Estimates, from a fitted model

Columns: ML-estimated band gap [electron volts]; ML-estimated fusion temperature [K]; ML-estimated volume per atom [Å³]; ML-estimated electronic dielectric constant
LaCd$_3$Te$_4$ 1.24, 1244, 31.3, 9.6
Ba$_2$CoGe$_2$H$_{0.56}$O$_{6.44}$ 3.14, 1590, 15.84, 3.09
CuSb$_{0.48}$Bi$_{0.52}$S$_2$ 1.16, 875, 21.3, 11.8
Cd$_3$Bi$_2$(SeBr$_4$)$_2$ 2.47, 749, 29.9, 5.6
Al$_4$Li$_2$Te$_7$ 2.49, 1072, 29.5, 6.3
Ba$_{0.2}$Zn$_{0.8}$Se 2.56, 1469, 24.7, 6.0
Zn$_{4.7}$GaSn$_{0.3}$O$_7$ 3.08, 1886, 11.71, 3.63
GeLi$_2$O$_4$Sr 5.73, 1730, 11.79, 3.07
KBCr$_2$O$_8$ 2.29, 829, 14.68, 3.49
NaIn$_3$P$_2$Te$_2$ [#115] 1.34, 1048, 30.1, 7.9
Ge$_{0.6}$Si$_{0.4}$O$_2$ 6.32, 1419, 12.95, 2.67
K₂MnH₉ 3.54, 597, 12.16, 2.81
MgIr$_{1.5}$Ru$_{0.5}$O$_6$ [#136] 0.30, 1482, 10.65, 12.8
In$_{1.43}$Al$_{0.57}$HgSe$_4$ 1.71, 1156, 27.2, 7.2
Rb$_2$LiFeCl$_6$ [#225] 2.30, 753, 24.9, 3.21
K$_2$PdBr$_{3.1}$Cl$_{0.9}$ 1.69, 730, 32.6, 2.96